Mn$_{3}$Te$_{2}$O$_{8}$ (P2$_{1}$/c) / ML-r2SCAN+U shifted to the HSE06 gap / photovoltaic efficiency limit of a 0.5 μm film from direct optical transitions: 2.0 %
La7Sc7Cu7Si3Pt9 (Cmcm) / ML-r2SCAN / luminous transmittance T$_{lum}$ for a 10 nm thin film: 29.7 %
IrMo$_{2}$CuSe$_{3}$S$_{3}$ (Cm) / ML-r2SCAN shifted to the HSE06 gap / photovoltaic efficiency limit of a 0.5 μm film from direct optical transitions: 22.6 %
Ag-Hf-In compound Ag$_{4}$HfIn$_{5}$ (P4/mmm) / ML-r2SCAN / imaginary relative permittivity (2nk) at 633 nm: 23.4
lithium silver hafnium chloride LiAgHfCl$_{6}$ (P$\bar{3}$1c) / ML-r2SCAN shifted to the HSE06 gap / direct-transition absorption onset at α = 10 × 10⁴ cm⁻¹: 4.58 eV
P63/mmc Re(0001) on Fm-3m LaS(100) / ML-r2SCAN+rVV10 / shortest film–substrate distance: 2.60 angstrom
copper magnesium tin telluride Cu$_{2}$MgSnTe$_{4}$ (I$\bar{4}$2m), copper antisite on the magnesium site / ML-r2SCAN+rVV10 with HSE06 band edges (remark: further charges may be stable) / acceptor level (0/−) below E$_{c}$: 0.88 eV
rubidium beryllium scandium telluride RbBeScTe$_{3}$ (C2/c) / ML-r2SCAN+rVV10 / predicted minimum direct band gap with spin-orbit coupling: 1.03 eV